formula & functional & dens. [g/cm3] \\
\hline
non-crystalline 53.8La2O3-46.2SiO2 (mol%) & an ML model of a learned potential & 5.32 \\
non-crystalline Sc0.74Al0.21La0.05O0.83N0.447 & an ML model of a learned potential & 3.95 \\
amorphous As95Mg5 oxide & an ML model of a learned potential & 3.50 \\
non-crystalline Al11Te89 & an ML model of a learned potential & 5.52 \\
non-crystalline 77.3SiO2-22.7Al2O3 (mol%) & an ML model of a learned potential & 2.36 \\
non-crystalline Sb36S64 & an ML model of a learned potential & 3.93 \\
non-crystalline As47Ge16S37 & an ML model of a learned potential & 3.58 \\
non-crystalline Y0.61Al0.39O1.245N0.17 & an ML model of a learned potential & 4.38 \\